Estimates for ideal, clean interfaces

| Formula | Method | Remark | Result |
|---|---|---|---|
| Pm-3m TiRu(110) on I4/mmm PbF4(001) | ML-estimated r2SCAN+rVV10 | this method failed a lab check: work of separation | work of separation (WoS) 6.7 J m⁻² |
| orthorhombic Cu<sub>2</sub>GeTe<sub>3</sub>(121)/tetragonal TaO<sub>2</sub>(100) junction | ML-estimated r2SCAN+rVV10 | - | work of separation (WoS) 0.9 J m⁻² |
| fcc Au(110)/orthorhombic ScAlO<sub>3</sub>(100) junction | ML-estimated r2SCAN+rVV10 | this method failed a lab check: work of separation | work of separation (WoS) 1.1 J m⁻² |
| antifluorite Ir<sub>2</sub>P(100)/fcc Ag(100) junction | ML-estimated r2SCAN+rVV10 | - | work of separation (WoS) 3.1 J m⁻² |
| marcasite-type CuSe<sub>2</sub>(010)/orthorhombic ZrSi(010) junction | ML-estimated r2SCAN+rVV10 | - | work of separation (WoS) 1.5 J m⁻² |
| Cc Cu2GeSe3(010) on Amm2 BaTiO3(100) | ML-estimated r2SCAN+rVV10 | - | work of separation (WoS) 0.6 J m⁻² |
| Pm-3m SrZrO3(110) on P42/mnm GeO2(110) | ML-estimated r2SCAN+rVV10 | - | work of separation (WoS) 1.2 J m⁻² |
| sulvanite-type Cu<sub>3</sub>VSe<sub>4</sub>(100)/cubic MgAl<sub>2</sub>O<sub>4</sub>(100) junction | ML-estimated r2SCAN+rVV10 | - | work of separation (WoS) 0.8 J m⁻² |
| rutile IrO<sub>2</sub>(110)/hexagonal Nd(0001) junction | ML-estimated r2SCAN+rVV10 | - | work of separation (WoS) 5.2 J m⁻² |
| fcc Al(100)/hexagonal K<sub>3</sub>As(0001) junction | ML-estimated r2SCAN+rVV10 | this method failed a lab check: work of separation | work of separation (WoS) 0.5 J m⁻² |
| MoSi2-type OsAl<sub>2</sub>(110)/rhombohedral RbHoSe<sub>2</sub>(10-14) junction | ML-estimated r2SCAN+rVV10 | - | work of separation (WoS) 1.1 J m⁻² |
| trigonal SnS<sub>2</sub>(0001)/orthorhombic GeS(100) junction | ML-estimated r2SCAN+rVV10 | - | work of separation (WoS) 0.3 J m⁻² |
| hexagonal Co(10-11)/bcc Nb(111) junction | ML-estimated r2SCAN+rVV10 | - | work of separation (WoS) 4.3 J m⁻² |
| Pm-3m NdZn(111) on Fm-3m PtSn2(111) | ML-estimated r2SCAN+rVV10 | - | work of separation (WoS) 2.1 J m⁻² |
| orthorhombic CoB(001)/cubic Mo<sub>3</sub>Ge(100) junction | ML-estimated r2SCAN+rVV10 | - | work of separation (WoS) 4.9 J m⁻² |
| hexagonal Sc<sub>5</sub>Ge<sub>3</sub>(0001)/rhombohedral RbTmO<sub>2</sub>(0001) junction | ML-estimated r2SCAN+rVV10 | this method failed a lab check: work of separation | work of separation (WoS) 0.4 J m⁻² |
| P4/mmm FePd(001) on C2/m Ga2O3(100) | ML-estimated r2SCAN+rVV10 | this method failed a lab check: work of separation | work of separation (WoS) 1.8 J m⁻² |
| P21/c Bi2O3(010) on I4/mmm RbAgO(110) | ML-estimated r2SCAN+rVV10 | - | work of separation (WoS) 0.5 J m⁻² |
| rhombohedral RbHoS<sub>2</sub>(0001)/orthorhombic Ca<sub>3</sub>GeO(110) junction | ML-estimated r2SCAN+rVV10 | - | work of separation (WoS) 0.4 J m⁻² |
| CsCl-type NdCd(100)/MAX-phase Ti<sub>2</sub>AlN(10-10) junction | ML-estimated r2SCAN+rVV10 | - | work of separation (WoS) 1.9 J m⁻² |
| cubic RuAl(110)/orthorhombic LaScO<sub>3</sub>(100) junction | ML-estimated r2SCAN+rVV10 | this method failed a lab check: work of separation | work of separation (WoS) 1.6 J m⁻² |
| cubic Mo<sub>3</sub>Ge(100)/hexagonal Nb<sub>3</sub>Se<sub>4</sub>(10-10) junction | ML-estimated r2SCAN+rVV10 | - | work of separation (WoS) 2.3 J m⁻² |
| orthorhombic Ta<sub>5</sub>B<sub>6</sub>(010)/pyrochlore Bi<sub>2</sub>Ir<sub>2</sub>O<sub>7</sub>(100) junction | ML-estimated r2SCAN+rVV10 | - | work of separation (WoS) 2.5 J m⁻² |
| orthorhombic Ru<sub>5</sub>Si<sub>3</sub>(110)/fcc Au(110) junction | ML-estimated r2SCAN+rVV10 | - | work of separation (WoS) 3.5 J m⁻² |
| Pm-3m SrHg(110) on Fm-3m SnTe(110) | ML-estimated r2SCAN+rVV10 | this method failed a lab check: work of separation | work of separation (WoS) 1 J m⁻² |
| tetragonal Ba<sub>2</sub>Nb<sub>5</sub>O<sub>9</sub>(001)/cubic RuAl(100) junction | ML-estimated r2SCAN+rVV10 | - | work of separation (WoS) 3.7 J m⁻² |
| L12 NbIr<sub>3</sub>(100)/tetragonal SrNb<sub>4</sub>O<sub>6</sub>(001) junction | ML-estimated r2SCAN+rVV10 | - | work of separation (WoS) 1.9 J m⁻² |
| Cmcm YGe(010) on Fm-3m Au(100) | ML-estimated r2SCAN+rVV10 | - | work of separation (WoS) 2.8 J m⁻² |
| Sr-terminated SrMoO<sub>3</sub>(001) with a Rh(001) overlayer | ML-estimated r2SCAN+rVV10 | this method has passed no lab check, and failed one on pairs that react | interfacial cleavage energy 1.7 J m⁻² |
| P4/mmm CoPt(001) on P6/mmm ThIr5(0001) | ML-estimated r2SCAN+rVV10 | - | work of separation (WoS) 5.4 J m⁻² |
| C15 YRh<sub>2</sub>(100)/bcc Na(100) junction | ML-estimated r2SCAN+rVV10 | - | work of separation (WoS) 1.4 J m⁻² |
| perovskite Ti<sub>3</sub>AlC(110)/orthorhombic ZrSi(001) junction | ML-estimated r2SCAN+rVV10 | - | work of separation (WoS) 3.4 J m⁻² |